Estimates from a network trained on simulations for real and hypothetical materials (not simulated directly):

Within ML-DD-RSH-CAM, La on Sr's site in SrSnO3 (I4/mcm) (remark: further charges may be stable) is found to have a transition level ε(+/0) measured down from the CBM of 0.3 eV.
Y3RhN4 (Cmmm) was studied in ML-r2SCAN, where its root-mean-square Fermi velocity equals 3.0 ×10⁵ m/s.
Within ML-r2SCAN + SOC, In5Te5Br (Pmn21) is found to have a SOC-corrected r2SCAN band gap of 0.4 eV.
YB12(111) (Fm-3m) on a HfTe5(010) (Cmcm) substrate was studied in ML-r2SCAN+rVV10, where its minimum interfacial distance equals 2.3 Å.
Zr3InC (Pm-3m) was studied in ML-r2SCAN, where its T_lum (film thickness 10 nm) equals 20 %.
Within ML-r2SCAN+rVV10 shifted to the HSE06 gap, C10H14CoTi8O2 (P-1) is found to have an absorption coefficient at 589 nm from direct transitions of 6 per μm.
Ca4AuZn2 (I4/mmm) was studied in ML-r2SCAN, where its reflectance at a wavelength of 450 nm equals 51 %.
Within ML-r2SCAN, BaCu2ZrTe4 (I222) is found to have a total integrated IR intensity of 999 km/mol.
Within ML-r2SCAN, MgNiCuSn (F-43m) is found to have a zero-point energy (ZPE) of 29 meV atom⁻¹.
Within ML-r2SCAN with HSE06 band edges, Ta_U in K2UO4 (potassium uranate) (I4/mmm) (at the allowed chemical potentials that minimize its formation energy) (remark: further charges may be stable) is found to have a defect formation energy of the 0 charge state for E_F at the valence band edge of 1.7 eV.
Within ML-r2SCAN, Ca3Mg2O4 (P2/m) is found to have an electronic DOS g(E_F) of 0.08 per eV per atom.
Within ML-r2SCAN, Ti3Ir2CuZn2In (Amm2) is found to have a cohesion energy calculated with SO coupling of 4.5 eV atom⁻¹.
Within ML-r2SCAN+rVV10, the (100) surface of La(NO3)3 (P21/c) is found to have an isotropic part of the surface stress tensor (positive for tension) of 0.1 N/m.
Sr6RhSc (Amm2) was studied in ML-r2SCAN+rVV10, where its C44 equals 6 GPa.
Li2MgAl20 (I4mm) was studied in ML-r2SCAN, where its T_lum (film thickness 10 nm) equals 9 %.
Within ML-r2SCAN, v_N^{0} in InAl7N8 (Cm) (N-rich) is found to have a total magnetic moment change ΔM of 1.0 μB.
Within ML-r2SCAN, LuPdSn (P-62m) is found to have a product of bulk resistivity and mean free path (ρ_0λ) along the optimal axis of 14 ×10⁻¹⁶ Ω m².
N_O in LuBiO3 (C2/c) was studied in ML-HSE06 (remark: further charges may be stable), where its transition level ε(0/-) measured down from the CBM equals 2.5 eV.
Ba6La6AgPd5 (Immm) was studied in ML-r2SCAN+rVV10, where its DOS at E_F with SOC equals 0.9 per eV per atom.
A neutral C vacancy in Nb5Al2C3 (R-3m) (C-rich) was studied in ML-r2SCAN, where its total magnetic moment change ΔM equals 0.0 μB.
Ho6FeTe2 (P-62m) was studied in ML-r2SCAN+rVV10, where its formation energy with SOC equals -0.7 eV atom⁻¹.
DyNiSn4 (Cmmm) was studied in ML-r2SCAN, where its C13 equals 51 GPa.
Within ML-r2SCAN, Sr2PtHfO6 (Fm-3m) (at a temperature of 300 K) is found to have a phonon frequency below which 90% of the heat is carried of 273 cm-1.
Cu2HgSiTe4 (I-42m) was studied in ML-r2SCAN+rVV10, where its mean vibrational frequency equals 137 cm-1.